Estimates, from a fitted model

For each compound: ML-estimated refractive index n; ML-estimated enthalpy of formation from the elements [eV/atom]
Zn<sub>2</sub>MgP<sub>2</sub>H<sub>4</sub>O<sub>10</sub> is 1.63 -2.06
Be<sub>3</sub>CeBr<sub>6</sub>Cl<sub>4</sub> is 1.72 -1.69
NH4HgF3 is 1.58 -1.14
Mn<sub>3</sub>MgCl<sub>8</sub> is 1.73 -1.71
Rb<sub>2</sub>NiC<sub>2</sub>O<sub>6</sub> is 1.61 -1.75
AlCsRb<sub>2</sub>F<sub>6</sub> is 1.41 -3.45
Al<sub>5</sub>Sn<sub>2</sub>CsO<sub>12</sub> is 1.77 -2.89
AsF<sub>3</sub> is 1.47 -2.19
I4/mcm MgRb<sub>3</sub>Br<sub>5</sub> is 1.62 -2.00
ReSrO<sub>3</sub> is 2.70 -2.37
RbK2Ni2H5Ge4O14 is 1.62 -1.68
N<sub>2</sub>H<sub>8</sub>CuF<sub>4</sub> is 1.49 -1.10
Sm<sub>0.25</sub>Gd<sub>0.75</sub>ScO<sub>3</sub> is 2.08 -3.89
KReS4 is 2.41 -0.67
CI3 is 2.49 0.33
HgS<sub>2</sub>N<sub>2</sub> is 2.34 0.37
In<sub>4</sub>Mg<sub>2</sub>CaH<sub>6</sub>O<sub>12</sub> is 1.84 -1.92
Al<sub>0.8</sub>Y<sub>0.2</sub>F<sub>3</sub> is 1.37 -4.01
Cs4K2ZrBr10 is 1.68 -2.01
CeHg4I3C2O17 is 1.97 -1.04
CsKDy2ICl7 is 1.71 -2.38
Co<sub>3</sub>La<sub>6</sub>KClO<sub>16</sub> is 2.11 -2.75
Cr<sub>2</sub>BaCuO<sub>8</sub> is 2.08 -1.95
CaKCl<sub>3</sub> is 1.57 -2.60
TaSmLa<sub>2</sub>O<sub>7</sub> is 2.10 -3.68
Ca<sub>3</sub>GeI<sub>10</sub> is 2.12 -1.28
Fm-3m Co<sub>0.42</sub>Cd<sub>0.58</sub>F<sub>2</sub> is 1.54 -2.36
P6<sub>3</sub>/mmc Eu<sub>2</sub>K<sub>3</sub>Br<sub>9</sub> is 1.73 -2.02
C2/m SmAs2H2CO6 is 1.77 -1.74
Cd<sub>3</sub>NdP<sub>3</sub> is 3.99 -0.61
AlAgGeO<sub>4</sub> is 1.70 -2.10
HfCo<sub>2</sub>Te<sub>5</sub> is 3.79 -0.49